Neural-network predictions for known or invented materials.

Q: What does ML-HSE06 give for the (001) surface of BaTb2Se4 (Pnma) (from the bulk band edges) (remark: 4f levels left out)?
A: The E_vac − E_VBM is 5.80 eV.

Q: What does ML-r2SCAN give for the (101) surface plane of AgAs2P (No. 122) (from the bulk band edges)?
A: The E_vac − E_VBM is 4.51 eV.

Q: What does ML-HSE06 give for the (0001) surface plane of MnTiWO6 (No. 163) (from the bulk band edges)?
A: The E_vac − E_VBM is 6.18 eV.

Q: What does ML-HSE06 give for the (110) surface of Ba29MoO32 (Cmmm) (from the bulk band edges)?
A: The E_vac − E_VBM is 3.47 eV.

Task: estimate the ML-HSE06 result for the (01-13) surface plane of Y2Mg3P4 (No. 164) (from the bulk band edges).
Answer: E_vac − E_VBM 4.46 eV

Q: What does ML-r2SCAN give for the (10-14) surface plane of MgZrN2 (No. 166) (from the bulk band edges)?
A: The E_vac − E_VBM is 4.30 eV.

Task: estimate the ML-HSE06 result for the (010) surface of LiNdGeO4 (Pbcn) (from the bulk band edges) (remark: 4f levels left out).
Answer: E_vac − E_VBM 7.69 eV

Task: estimate the ML-HSE06 result for the (010) surface plane of RaSr2O3 (No. 71) (from the bulk band edges).
Answer: E_vac − E_VBM 4.01 eV

Task: estimate the ML-r2SCAN result for the (10-14) surface plane of ordered Rb0.5Li0.5AcO2 (No. 146) (from the bulk band edges).
Answer: E_vac − E_VBM 3.65 eV

Q: What does ML-r2SCAN+U give for the (110) surface of Ba2CrO4 (P21/c) (from the bulk band edges)?
A: The E_vac − E_VBM is 3.03 eV.

Q: What does ML-r2SCAN give for the (001) surface plane of silver(I) sulfate (No. 70) (from the bulk band edges)?
A: The E_vac − E_VBM is 6.35 eV.

Task: estimate the ML-HSE06 result for the (0001) surface of LiGdSe2 (R-3m) (from the bulk band edges).
Answer: E_vac − E_VBM 4.92 eV

Q: What does ML-HSE06 give for the (20-1) surface of C14H14ClNO5 (P21) (from the bulk band edges)?
A: The E_vac − E_VBM is 6.29 eV.

Q: What does ML-r2SCAN give for the (010) surface plane of SrCu2(GaO3)2 (No. 62) (from the bulk band edges)?
A: The E_vac − E_VBM is 4.86 eV.

Task: estimate the ML-r2SCAN result for the (110) surface plane of Y2MgS4 (No. 62) (from the bulk band edges).
Answer: E_vac − E_VBM 6.80 eV

Task: estimate the ML-r2SCAN+rVV10 result for the (10-1) surface plane of Ra2GeS4 (No. 11) (from the bulk band edges).
Answer: E_vac − E_VBM 4.57 eV